Surrogate-model predictions (not calculations):

MnSi/GaN(10-10) by ML-r²SCAN with HSE06 band edges (remark: this method failed a lab check) => n-type Schottky barrier 0.83 eV
NiGa/SiGe(001) by ML-r²SCAN with HSE06 band edges (remark: this method failed a lab check) => n-type Schottky barrier 0.70 eV